Machine-learning estimates, not calculations

According to surrogate r2SCAN+rVV10, the Co (111) (Fm-3m)/NbGa3 (001) (I4/mmm) interface has a work of interfacial separation of 3.74 J/m².
According to surrogate r2SCAN+rVV10, the Hf (0001) (P63/mmc)/AlP (100) (F-43m) interface (remark: this method failed a lab check: work of separation) has a work of interfacial separation of 3.02 J/m².